Estimated by a model fitted to DFT

CuPd (110)–wolframite-structured InTaO$_4$ (010) interface by surrogate r2SCAN+rVV10 (remark: this method failed a lab check: a work of adhesion's change between two substrates) -> work of separation 1.51 J/m²
P-1 CaGe2O5(010) on I4/mmm XeF2(101) by surrogate r2SCAN+rVV10 -> work of separation 0.42 J/m²
rhombohedral NdAlO$_3$ (01$\bar{1}$2) on a monoclinic HfS$_3$ (001) substrate by surrogate r2SCAN+rVV10 -> work of separation 0.69 J/m²
Pa-3 PdAs2(110) on Ia-3 Mg3P2(110) by surrogate r2SCAN+rVV10 (remark: this method failed a lab check: work of separation) -> work of separation 1.44 J/m²